Estimates, from a fitted model

For each compound: ML-estimated highest optical phonon frequency [wavenumbers]; ML-estimated volume per atom [Å^3]; ML-estimated volume modulus [GPa]; ML-estimated Debye temperature θ_D [kelvin]
Pb$_{2}$Nb$_{3}$S$_{6}$ | 410 21.2 75 210
BaYZn$_{2}$O$_{5}$ | 660 13.74 115 400
LiCl$_{2}$F$_{7}$ | 820 14.55 12.4 210
Al$_{2}$FeCoO$_{6}$ | 760 9.40 202 700
FeH4Pb2(ClO2)2 | 2600 14.37 36.0 230
TmVP2O9 | 1300 12.54 72 450
Li$_{3}$Nb$_{0.04}$Ta$_{0.96}$O$_{8}$ | 880 10.15 60 420
DyWC$_{2}$ | 800 12.83 217 440
NbGa2 | 290 16.36 130 390
sodium hexabromorhenate (Na$_{2}$ReBr$_{6}$) | 250 29.8 16.1 130
AgPOF4 | 1100 13.65 24.0 200
NdMo$_{5}$O$_{12}$ [No. 166] | 820 12.06 141 460
Ti$_{2}$NiO$_{5}$ | 790 10.81 179 610
KLuSe$_{2}$ | 190 27.7 42.0 230
Cd$_{2}$S$_{4}$Sn [No. 62] | 350 23.6 48.4 230
indium arsenate (InAsO$_{4}$) | 960 12.81 88 390
Sr$_{3}$Nb$_{2}$ZnO$_{9}$ | 820 12.86 146 400
YbRu$_{2}$Si$_{2}$ | 430 16.16 152 310